Estimates for ideal, clean interfaces

With ML-estimated r2SCAN+rVV10, we obtain for Ag (001) bonded to LaB6 (111) (remark: this method has passed no lab check, and failed one on pairs that react) a work of separation of 1.37 J/m².
Calculations on BaMoO3 (100) on Pd (111) with ML-estimated r2SCAN+rVV10 yield a work of separation of 2.24 J/m².
With ML-estimated r2SCAN+rVV10, we obtain for Ta2Ni (101) on BaCO3 (001) (remark: this method failed a lab check: work of separation) a work of separation of 1 J/m².
Calculations on Nb3Sn (111) on ScCl3 (0001) with ML-estimated r2SCAN+rVV10 (remark: this method failed a lab check: work of separation) yield a work of separation of 0.48 J/m².
Calculations on monoclinic MoTe2 (001) on hexagonal Co (10-11) with ML-estimated r2SCAN+rVV10 yield a work of separation of 1.42 J/m².
With ML-estimated r2SCAN+rVV10, we obtain for P63/mcm Hf5Ge3(0001) on Pm-3m CoAl(111) a work of separation of 4.57 J/m².
With ML-estimated r2SCAN+rVV10, we obtain for ZrTe (11-20) on CaSb2O6 (10-11) (remark: this method failed a lab check: work of separation) a work of separation of 2.47 J/m².
Calculations on Ce (001) bonded to Mo2N (101) with ML-estimated r2SCAN+rVV10 (remark: this method has passed no lab check, and failed one on pairs that react) yield a work of separation of 3.84 J/m².
With ML-estimated r2SCAN+rVV10, we obtain for W5Si3 (110) on SnSe2 (0001) (remark: this method failed a lab check: work of separation) a work of separation of 2.87 J/m².
With ML-estimated r2SCAN+rVV10, we obtain for HoTl (111) on TaIr3 (111) a work of separation of 3.52 J/m².
Calculations on hexagonal NbN (10-12) on CaTi2O4 (001) with ML-estimated r2SCAN+rVV10 yield a work of separation of 2.36 J/m².
With ML-estimated r2SCAN+rVV10, we obtain for hexagonal C (0001) on AuSn4 (001) a work of separation of 0.35 J/m².